{"formula": "Al0.375Ga0.625As0.6875P0.3125/Al0.3125Ga0.6875Sb grown on ZnTe(001)", "xc": "ML-HSE06 + SOC", "remark": "this method failed a lab check", "valence band discontinuity ΔEv (positive if higher in Al0.375Ga0.625As0.6875P0.3125) [eV]": -0.50}
{"formula": "KBeVO4", "sg": "Pna2_1", "xc": "ML-DFT-r2SCAN", "estimated band gap [eV]": 3.95}
{"formula": "ZnCoO4", "sg": "P2/c", "case": "interstitial Zn (Zn(i)) diffusion, ion charge: 2, path: the easiest", "xc": "ML-r²SCAN on a learned potential's paths", "barrier height for migration [eV]": 0.48}
{"formula": "NaAgPbF6", "sg": "Pbam", "xc": "ML-DFT-r2SCAN", "static εr": 7.3}
{"formula": "(100)-oriented La6CoBr10 surface", "sg": "P-1", "xc": "ML-DFT-r2SCAN", "E_ads(S) from r2SCAN [eV]": -1.90}
{"formula": "film of TiN(001) on Bi2O3(−101)", "xc": "ML-r²SCAN+rVV10 with HSE06 band edges", "n-type Schottky barrier height [eV]": 0.72}
{"formula": "(20-21)-oriented ferric oxide surface", "sg": "P321", "xc": "ML-r²SCAN+rVV10", "surface formation energy [J/m²]": 1.45}
{"formula": "ZrPdGa5", "sg": "P-3m1", "xc": "ML-DFT-r2SCAN", "plasma energy ħω_p [eV]": 5.23}
{"formula": "samarium oxide", "sg": "R-3m", "xc": "ML-DFT-r2SCAN", "static εr": 21.6}
{"formula": "(10-1)-oriented VO2F·H2O surface", "sg": "P1", "case": "from the bulk band edges", "xc": "ML-DFT-r2SCAN", "ionization potential (IP) [eV]": 7.93}
{"formula": "Sr3WN4", "sg": "Pnma", "xc": "ML-DFT-HSE06", "estimated band gap [eV]": 3.27}
{"formula": "Ta4Zn3GaC4", "sg": "Ama2", "xc": "ML-DFT-r2SCAN", "modulus of elasticity in shear [GPa]": 113}
{"formula": "CuZn(110) on NaF(001) (rock salt structure)", "xc": "ML-r²SCAN+rVV10", "remark": "this method failed a lab check", "work of separation [J/m²]": 0.32}
{"formula": "In0.25Al0.75As/In0.375Al0.625P grown on InAs(001)", "xc": "ML-HSE06 + SOC", "remark": "this method failed a lab check", "conduction band discontinuity ΔEc (positive if higher in In0.375Al0.625P) [eV]": -0.21}
{"formula": "Cs5Mg2In2AgTe8", "sg": "P21", "case": "(110) surface, from the bulk band edges", "xc": "ML-r²SCAN+rVV10", "ionization potential (IP) [eV]": 4.12}
{"formula": "GaAs0.6875P0.3125/Al0.1875Ga0.8125As0.25P0.75 grown on GaAs(001)", "xc": "ML-HSE06 + SOC", "remark": "this method failed a lab check", "valence band discontinuity ΔEv (positive if higher in GaAs0.6875P0.3125) [eV]": 0.23}
{"formula": "ScH2 on AlGaN2(000-1)", "xc": "ML-DFT-r2SCAN", "interfacial energy γ [J/m²]": -0.40}
{"formula": "(112)-oriented Mn4RuSn2Ga surface", "sg": "I-4m2", "xc": "ML-DFT-r2SCAN", "work function φ [eV]": 4.27}
{"formula": "LaBi3Fe4O12", "sg": "Pm", "xc": "ML-DFT-r2SCAN", "high-frequency dielectric constant ε∞": 6.88}
{"formula": "Nd2Mo3Pb5O18", "sg": "P2_1/m", "xc": "ML-r²SCAN+U", "bulk modulus B [GPa]": 68}
{"formula": "amorphous Fe39Ti45B16", "xc": "ML-DFT-r2SCAN", "remark": "a learned potential made the glass", "mass density ρm [g/cm^3]": 5.75}
{"formula": "monolayer BiOI on 1T-TaSe2", "xc": "ML-r²SCAN+rVV10 with HSE06 band edges", "remark": "this method failed a lab check", "n-type Schottky barrier height [eV]": 0.20}
{"formula": "Ag2CdSiTeS3", "sg": "Cm", "xc": "ML-DFT-HSE06", "high-frequency dielectric constant ε∞": 6.21}
{"formula": "Ag2BeSnS4", "sg": "I-4", "xc": "ML-DFT-r2SCAN", "static εr": 9.4}